Surrogate-model predictions

{"formula": "monoclinic hafnia", "case": "Nb-Si pair (NbHf–SiO)", "xc": "surrogate HSE06 hybrid DFT", "pair binding energy (Fermi level at the host's own trapped hole's level, energy released on pairing) [eV]": -1.04}